ML-DFT (r2SCAN) predicts that AuIr10Ni7 (space group No. 139) has an imaginary part of the interband dielectric function at 2 eV of 31.5.
ML-DFT (r2SCAN) gives Mn2AuF (space group P4/mmm) an imaginary part of the interband dielectric function at 2 eV of 11.8.
ML-DFT (r2SCAN) predicts that Be13BiGdIrP2 (space group No. 12) has an imaginary part of the interband dielectric function at 2 eV of 16.9.
ML-DFT (r2SCAN) gives Sc3Si2Zn4 (space group No. 12) an imaginary part of the interband dielectric function at 2 eV of 18.6.